Estimates, from a fitted model

# ML-estimated coefficient of linear thermal expansion [10⁻⁶/K]; ML-estimated point of fusion [K]
Cmcm CrSe₃ 14.8 980